Rough figures, taken from calculations and perturbed at random

approximate HSE06 gives the nearest-neighbour pair of substitutional Al on the Hf site and the F_O substitutional defect in monoclinic HfO2 a binding energy, neutral complex from neutral partners of 5.3 eV.